Estimates, from a fitted model

# ML-estimated Debye temperature [K]
In4Sb3, 181
FCu2Si, 329
La3Rh4Ga4, 212
AlAg3F6, 249
Li6CrSO7, 605
La5MgSi2, 197
B10Ge2KV4, 761
Cd4Hg3SeS6, 181
Ta2V1.8Si2.2, 463
La0.23Pb3Se0.77, 117
Gd5(SnBi)2, 189
HfV2Si4 [I4/mmm], 555
RuNiP6, 548
Mn6Pd16P7, 233
Fe0.723Ni0.3Sb, 322
La3S2Sn7, 213
ErGe2Pb, 189
EuZn2Bi2, 168
Co0.09Rh0.91, 468
SrSe2Al9 [P6/mmm], 355
AlH8CO, 345
TiPbS4O11, 294
Na8Zn2Sb, 200
Ga2SiMo5 [I4/mcm], 442
FeAgBi, 173
Yb2Mn12P7, 404
Fe6SiMo6, 472
Mn0.08Fe0.92NiGe, 359
TaAlPt2, 227
Na6BiTa, 170
Ni6Co6Ge, 431
Ca2CuTe0.23W0.77O6, 439